Machine-learning estimates, not calculations

V-terminated A15-type V3Si (111) with a Be (0001) overlayer was studied in ML-r2SCAN+rVV10 (remark: this method has passed no lab check, and failed one on pairs that react), where its work of separation equals 3.9 J/m².
CoSi (100) covered by CuAl (001) was studied in ML-r2SCAN+rVV10, where its work of separation equals 2.9 J/m².
ZrGe (110) covered by Pt (111) was studied in ML-r2SCAN+rVV10, where its work of separation equals 3.7 J/m².
Within ML-r2SCAN+rVV10, NbSi2 (10-10) covered by WC (10-10) is found to have a work of separation of 3.6 J/m².
HfS3 (001) covered by Cu3Sn (100) was studied in ML-r2SCAN+rVV10 (remark: this method failed a lab check: work of separation), where its work of separation equals 0.5 J/m².
Within ML-r2SCAN+rVV10, LaMg3 (110) covered by Hf3Te2 (001) is found to have a work of separation of 0.9 J/m².
Within ML-r2SCAN+rVV10, ZrC (100) covered by Pd4S (001) is found to have a work of separation of 3.1 J/m².
Within ML-r2SCAN+rVV10, orthorhombic perovskite-type CaTiO3 (001) with a Cr (110) overlayer (remark: this method failed a lab check: a work of adhesion's change between two substrates) is found to have a work of separation of 2 J/m².
Within ML-r2SCAN+rVV10, tetragonal GeO2 (101) covered by Ba2TiSi2O8 (100) is found to have a work of separation of 1.2 J/m².
Within ML-r2SCAN+rVV10, CuAl2-type Ta2Si (101) with a Ni (001) overlayer (remark: this method has passed no lab check, and failed one on pairs that react) is found to have a work of separation of 4.9 J/m².
Mo (110) covered by TiGe2 (111) was studied in ML-r2SCAN+rVV10, where its work of separation equals 3.5 J/m².
Within ML-r2SCAN+rVV10, YbIn (111) covered by IrO2 (110) is found to have a work of separation of 3.3 J/m².
Within ML-r2SCAN+rVV10, Ta2Si (112) covered by Ru (0001) is found to have a work of separation of 5.2 J/m².
monoclinic BiVO4 (110) covered by Cd (0001) was studied in ML-r2SCAN+rVV10 (remark: this method failed a lab check: work of separation), where its work of separation equals 0.6 J/m².
NbRu (110) covered by FeAl3Si2 (100) was studied in ML-r2SCAN+rVV10, where its work of separation equals 3.9 J/m².
Within ML-r2SCAN+rVV10, C2/m TaTe2(20-1) on Im-3m Mo(110) is found to have a work of separation of 1.9 J/m².
Fm-3m Th(100) on P-3m1 SrMg2Bi2(0001) was studied in ML-r2SCAN+rVV10 (remark: this method failed a lab check: work of separation), where its work of separation equals 1.3 J/m².
Within ML-r2SCAN+rVV10, Fd-3m NdPt2(100) on P63/mmc Zr2InN(0001) is found to have a work of separation of 3.7 J/m².
Within ML-r2SCAN+rVV10, Fe2P-type Pd2Si (0001) with a Zn (0001) overlayer (remark: this method has passed no lab check, and failed one on pairs that react) is found to have a work of separation of 2.1 J/m².
Within ML-r2SCAN+rVV10, Cmcm Ta3N5(001) on P3221 SiO2(10-10) is found to have a work of separation of 2.9 J/m².
P42/n Zr3Ge(100) on P41212 SiO2(001) was studied in ML-r2SCAN+rVV10 (remark: this method failed a lab check: work of separation), where its work of separation equals 2.7 J/m².
Within ML-r2SCAN+rVV10, cubic SrZrO3 (100) covered by Ni3P (110) (remark: this method failed a lab check: work of separation) is found to have a work of separation of 1.5 J/m².
Within ML-r2SCAN+rVV10, tetragonal YSi2 (001) covered by IrO2 (110) is found to have a work of separation of 3.4 J/m².
BaAgSb (10-10) covered by V3Sb (110) was studied in ML-r2SCAN+rVV10 (remark: this method failed a lab check: work of separation), where its work of separation equals 1.7 J/m².
Within ML-r2SCAN+rVV10, Fm-3m Ir(100) on Im-3m Mo(100) is found to have a work of separation of 6 J/m².
Pm-3m YPd3(100) on P6322 Ni3N(0001) was studied in ML-r2SCAN+rVV10, where its work of separation equals 3.6 J/m².
Within ML-r2SCAN+rVV10, Im-3m Cs(111) on R-3m KLuS2(10-14) (remark: this method failed a lab check: work of separation) is found to have a work of separation of 0.3 J/m².
MgF2 (101) covered by La4Ti3O12 (0001) was studied in ML-r2SCAN+rVV10, where its work of separation equals 0.8 J/m².
Within ML-r2SCAN+rVV10, Cu2O (111) covered by AlN (0001)A is found to have a work of separation of 2.6 J/m².
TiC (100) covered by FeNi (001) was studied in ML-r2SCAN+rVV10, where its work of separation equals 3.6 J/m².
Within ML-r2SCAN+rVV10, Fm-3m K2PdCl6(111) on P21/m PbTi3O7(001) is found to have a work of separation of 0.4 J/m².
Within ML-r2SCAN+rVV10, LaAsTe (001) covered by GaAs (100) is found to have a work of separation of 0.9 J/m².